Estimates, from a fitted model

# ML-estimated static dielectric constant; ML-estimated microhardness [GPa]
Ba3Yb4Ge7O23 11.4, 7.3
Bi₂O₉Si₃ (P6₃/m) 8.9, 6.9
NiS₄Sc₂ 15.7, 4.49
Cs3Pd2Pt2F15 5.0, 2.61
CaEuGaO₆Se 11.1, 6.1
ClHO₃ 5.0, 1.15
Mn0.6Pb0.4CO3 12.8, 2.40
BaHf₀.₆₄Zr₀.₃₆O₃ 42.5, 9.7
BaH₆Mo₂O₁₆Ru₄ 9.0, 5.2
Rb₀.₂₅K₀.₇₅N₃ 5.8, 1.15
Ba₂NbNdS₆ (C2/m) 37.5, 2.71
CuS₄Sm₂ 17.3, 3.62
C₀.₉₇O₀.₀₃ 5.8, 49.8
Ba3DyNb3O12 40.3, 6.7
ClF5 4.06, 0.70
CoDy₆NdO₁₂ 16.4, 9.1